Estimated by a model fitted to DFT

According to surrogate r2SCAN+rVV10, tetragonal ZnGeP2(110) on an orthorhombic perovskite NaMgF3(001) substrate has a work per unit area to separate the interface into two free surfaces of 0.68 J m-2.

At the surrogate r2SCAN+rVV10 level, P4/mmm PdHg(111) on Pnma ZrGe(001) shows a work per unit area to separate the interface into two free surfaces of 2.49 J m-2.

At the surrogate r2SCAN+rVV10 level, η′-Cu6Sn5(100) on a cubic Y2Ti2O7(110) substrate (remark: this method failed a lab check: work of separation) shows a work per unit area to separate the interface into two free surfaces of 0.72 J m-2.

According to surrogate r2SCAN+rVV10, Pm-3m CoAl(110) on Im-3m K(110) has a work per unit area to separate the interface into two free surfaces of 1.06 J m-2.

According to surrogate r2SCAN+rVV10, TiSi2(001) (Fddd) on a SnSe(100) (Pnma) substrate (remark: this method failed a lab check: work of separation) has a work per unit area to separate the interface into two free surfaces of 0.96 J m-2.

At the surrogate r2SCAN+rVV10 level, Cmcm TaB(010) on Pm-3m TbZn(100) shows a work per unit area to separate the interface into two free surfaces of 4.05 J m-2.

At the surrogate r2SCAN+rVV10 level, ζ-Fe2N-type V2C(110) with a Pb(001) overlayer (remark: this method has passed no lab check, and failed one on pairs that react) shows a reversible work per unit area to separate the interface into two free surfaces of 2.08 J m-2.

According to surrogate r2SCAN+rVV10, orthorhombic HfSi2(010) on a tetragonal Nb3B2(100) substrate has a work per unit area to separate the interface into two free surfaces of 4.23 J m-2.